Surrogate-model predictions

{"formula": "Mg(0001) (P6₃/mmc)/Bi(01-12) (R-3m) interface", "xc": "surrogate r2SCAN+rVV10", "work per unit area to separate the interface into two free surfaces [J/m2]": 1.1}
{"formula": "KCl(110) (rock salt type)–Ir(111) interface", "xc": "surrogate r2SCAN+rVV10", "remark": "this method failed a lab check: a work of adhesion's change between two substrates", "reversible work per unit area to separate the interface into two free surfaces [J/m2]": 0.5}
{"formula": "Co(10-10) (P6₃/mmc)/NbP(001) (I4₁md) interface", "xc": "surrogate r2SCAN+rVV10", "work per unit area to separate the interface into two free surfaces [J/m2]": 4.3}
{"formula": "BiTaO₄(010) (Pnna)/KAgO(101) (I4/mmm) interface", "xc": "surrogate r2SCAN+rVV10", "work per unit area to separate the interface into two free surfaces [J/m2]": 0.8}